Surrogate-model predictions

[estimated r²SCAN+rVV10] Ni(111)/B-type pentoxide-structured Ta2O5(110) interface (remark: this method failed a lab check: a work of adhesion's change between two substrates): ideal work of separation (W_sep) = 1.33 J/m2
[estimated r²SCAN+rVV10] film of Bi(0001) on Sb(0001): separation work = 0.47 J/m2
[estimated r²SCAN+rVV10] Ti(0001)/ZrO2(111) (baddeleyite type) interface (remark: this method failed a lab check: a work of adhesion's change between two substrates): ideal work of separation (W_sep) = 2.8 J/m2
[estimated r²SCAN+rVV10] film of HfS2(0001) on AgGaS2(110): separation work = 0.21 J/m2
[estimated r²SCAN+rVV10] film of HfSiS(001) on TiAl(110): separation work = 1.5 J/m2
[estimated r²SCAN+rVV10] Na(110)/fluorite-structured PbF2(110) interface (remark: this method failed a lab check: a work of adhesion's change between two substrates): ideal work of separation (W_sep) = 0.6 J/m2
[estimated r²SCAN+rVV10] film of Y5Ge3(10-10) on CsF(100) (remark: this method failed a lab check: work of separation): separation work = 1.02 J/m2
[estimated r²SCAN+rVV10] film of Li2S(111) on Ba3Nb2O8(0001): separation work = 0.67 J/m2
[estimated r²SCAN+rVV10] film of LiF(100) on MgAl2O4(110): separation work = 0.58 J/m2
[estimated r²SCAN+rVV10] film of IrO2(110) on ZnCl2(110) (remark: this method failed a lab check: work of separation): separation work = 1.11 J/m2
[estimated r²SCAN+rVV10] F-43m BP(110) on Fm-3m Li3Sb(111): separation work = 0.79 J/m2
[estimated r²SCAN+rVV10] film of V2C(010) on SrCaSi(100) (remark: this method failed a lab check: work of separation): separation work = 1.83 J/m2